Compound; Symmetry; Functional; Bulk elastic modulus [GPa]
Nb3MoN; Cmcm; ML-DFT-r2SCAN; 243